{"compound": "Lu5AgS8", "space_group": "I-4", "method": "ML-DFT-r2SCAN", "electron mass (along c) [m_e]": 1.09}
{"compound": "BaCaTi2O6", "space_group": "Pmc21", "method": "ML-DFT-r2SCAN", "electron mass (along c) [m_e]": 1.10}
{"compound": "FeCoO3", "space_group": "R-3, rhombohedral", "method": "ML-DFT-r2SCAN", "electron mass (along c) [m_e]": 6.8}
{"compound": "Bi8V3NaTe2O25", "space_group": "P-1, triclinic", "method": "ML-DFT-r2SCAN", "electron mass (along c) [m_e]": 2.02}
{"compound": "InLaTe3", "space_group": "Pnma, orthorhombic", "method": "ML-DFT-r2SCAN", "electron mass (along c) [m_e]": 0.75}
{"compound": "MoFeLiO4", "space_group": "Pnma, orthorhombic", "method": "ML-r²SCAN+U", "electron mass (along c) [m_e]": 8.2}
{"compound": "SnZnRb2", "space_group": "Cmcm, orthorhombic", "method": "ML-DFT-r2SCAN", "electron mass (along c) [m_e]": 0.50}
{"compound": "BaHf2Al2PbO8", "space_group": "P21", "method": "ML-DFT-r2SCAN", "electron mass (along c) [m_e]": 1.05}
{"compound": "Se4H9SrNO3P", "space_group": "P212121, orthorhombic", "method": "ML-r²SCAN+rVV10", "electron mass (along c) [m_e]": 1.04}
{"compound": "TiSn10Pb5O17", "space_group": "Cm", "method": "ML-DFT-r2SCAN", "electron mass (along c) [m_e]": 0.64}
{"compound": "Ge16H14NiN8", "space_group": "Pna21, orthorhombic", "method": "ML-r²SCAN+rVV10", "electron mass (along c) [m_e]": 1.36}
{"compound": "Ni3VMn2Ge2N3O20", "space_group": "R-3m, rhombohedral", "method": "ML-r²SCAN+U", "electron mass (along c) [m_e]": 13.5}